{"formula": "interface of germanium with indium phosphide, strained to Si₀.₂₅Ge₀.₇₅ (001)", "xc": "ML-HSE06 + spin-orbit coupling", "remark": "this method failed a lab check", "valence band discontinuity ΔE_v (positive if higher in Ge) [eV]": 0.79}